Estimates, from a fitted model

Correction: the ML-estimated melting point of As2C2Se3S4 is 488 kelvin.